Machine-learning estimates, not calculations

Calculations on Ca2ZnN2(001)/tetragonal ZrO2(100) with ML-estimated r2SCAN+rVV10 yield a work of separation of 2.1 J/m².
Calculations on RhSi(111)/bcc W(111) with ML-estimated r2SCAN+rVV10 yield a work of separation of 4.8 J/m².
With ML-estimated r2SCAN+rVV10, we obtain for Ho(10-11)/NbRu(101) a work of separation of 3.4 J/m².
Calculations on ThTe(111)/Ge(111) with ML-estimated r2SCAN+rVV10 (remark: this method failed a lab check: work of separation) yield a work of separation of 2.5 J/m².
With ML-estimated r2SCAN+rVV10, we obtain for Ti3AlC(110)/Ni3P(100) a work of separation of 4.9 J/m².
Calculations on BP(110)/SnS(100) with ML-estimated r2SCAN+rVV10 yield a work of separation of 0.5 J/m².
With ML-estimated r2SCAN+rVV10, we obtain for fcc Co(100)/YCo5(0001) a work of separation of 4.2 J/m².
Calculations on Ti2O(0001)/ThSe2(001) with ML-estimated r2SCAN+rVV10 (remark: this method failed a lab check: work of separation) yield a work of separation of 2.6 J/m².
With ML-estimated r2SCAN+rVV10, we obtain for MnPd(110)/LaOS(110) (remark: this method failed a lab check: work of separation) a work of separation of 1.3 J/m².
Calculations on Fd-3m YPt2(111) on Pm-3m HfRu(111) with ML-estimated r2SCAN+rVV10 yield a work of separation of 3.8 J/m².
Calculations on the Sr(111)–TiO2-terminated cubic perovskite-type SrTiO3(001) interface with ML-estimated r2SCAN+rVV10 (remark: this method failed a lab check: a work of adhesion's change between two substrates) yield a work of separation of 2.1 J/m².
With ML-estimated r2SCAN+rVV10, we obtain for BaZnO2(10-10)/ZrSiO4(100) a work of separation of 1.4 J/m².
Calculations on AuSn4(010)/AgInO2(01-12) with ML-estimated r2SCAN+rVV10 (remark: this method failed a lab check: work of separation) yield a work of separation of 0.9 J/m².
With ML-estimated r2SCAN+rVV10, we obtain for PrMg2(111)/Fe(111) a work of separation of 3.1 J/m².
Calculations on P63/mmc La(0001) on Fm-3m Pd(111) with ML-estimated r2SCAN+rVV10 yield a work of separation of 4.3 J/m².
Calculations on I4/mmm Ca4As2O(101) on Fm-3m SrF2(110) with ML-estimated r2SCAN+rVV10 yield a work of separation of 0.7 J/m².
Calculations on BiPO4(10-10)/TiO2(100) [P4_2/mnm] with ML-estimated r2SCAN+rVV10 yield a work of separation of 0.8 J/m².
With ML-estimated r2SCAN+rVV10, we obtain for I4/mmm Sr4As2O(001) on P63/mmc WSe2(0001) a work of separation of 0.5 J/m².
With ML-estimated r2SCAN+rVV10, we obtain for Nb5Ge3(101)/Na(110) a work of separation of 1.3 J/m².
With ML-estimated r2SCAN+rVV10, we obtain for Nb3Ge(100)/WSi2(001) a work of separation of 4.1 J/m².
With ML-estimated r2SCAN+rVV10, we obtain for Mo2C(111)/RuSb2(010) (remark: this method failed a lab check: work of separation) a work of separation of 2.9 J/m².
With ML-estimated r2SCAN+rVV10, we obtain for P63/mmc Tc(10-10) on Fd-3m ZrMo2(110) a work of separation of 4.9 J/m².
Calculations on R-3m Ba2NF(0001) on R-3m NaYS2(0001) with ML-estimated r2SCAN+rVV10 yield a work of separation of 0.5 J/m².
With ML-estimated r2SCAN+rVV10, we obtain for HfH2(101)/YH2(110) a work of separation of 1.5 J/m².